Estimated by a model fitted to DFT

[surrogate HSE06] wurtzite ZnO (space group P63mc), Ga on Zn's site next to interstitial C: binding energy Eb (Ga_Zn• + C_i× -> (Ga_Zn-C_i)•, positive means attraction) = 0.06 eV
[ML-estimated HSE06] zinc-blende ZnTe (space group F-43m), diffusion of interstitial B, q = +3: migration barrier = 1.02 eV